monolayer WSSe (Se side down) on AuAl2(111)
functional: ML-r²SCAN+rVV10 with HSE06 band edges
remark: this method failed a lab check
n-type SBH: 0.86 eV

BaMg6Zn3 (space group P21/m), neutral Mg vacancy, Mg-rich
functional: ML-DFT (r2SCAN)
energy of formation: 0.63 eV